Estimates, from a fitted model

# ML-estimated band gap [eV]; ML-estimated highest optical phonon frequency [cm⁻¹]; ML-estimated melting temperature [K]; ML-estimated formation enthalpy [eV/atom]
Cd$_{0.99}$Mg$_{0.01}$Te = 1.55 180 1290 -0.51
Ba2YInTe4.8S0.2 = 1.41 230 1386 -1.5
SnTe$_{0.21}$S$_{1.79}$ = 1.61 340 993 -0.48
Co$_{0.1}$Zn$_{0.9}$H$_2$O$_2$ [Cm] = 4.02 3400 826 -1.3
GeNa$_2$S$_3$ = 3.18 440 928 -1.0
Ca$_5$In$_4$S$_7$Se$_4$ = 2.60 370 1319 -1.6
NbCu$_3$Se$_{0.52}$S$_{3.48}$ = 2.46 440 1382 -0.69
YSbS3 = 1.62 340 1221 -1.3
H$_2$MgO$_5$Te = 4.15 2400 1095 -1.6
GePdSe$_4$ = 1.19 300 924 -0.31
Ba$_3$MgNb$_{0.2}$Ta$_{1.8}$O$_9$ = 4.09 820 2264 -3.3
LaO$_{12}$Re$_3$ = 3.98 1000 991 -2.1
BaAg$_2$Sn$_{0.06}$Ge$_{0.94}$Se$_4$ = 1.53 280 1129 -0.8
SrZn$_2$P$_{0.7}$Sb$_{1.3}$ = 0.35 250 1296 -0.64
As$_4$Si$_3$ = 1.10 450 1142 -0.12
Hg$_{0.4}$Cd$_{0.6}$HClO$_4$ [Pbcm] = 5.05 2100 576 -0.56